Compound & Symmetry & Method & Isochoric specific heat capacity (298 K) [J g⁻¹ K⁻¹] \\
\hline
Hf2ScN & Cmmm & ML-DFT-r2SCAN & 0.208 \\
NaSrP & #189 & ML-r2SCAN+rVV10 & 0.493 \\
TiOSe & #129 & ML-DFT-r2SCAN & 0.443 \\
Ga2SiTe & I-42d & ML-DFT-r2SCAN & 0.309 \\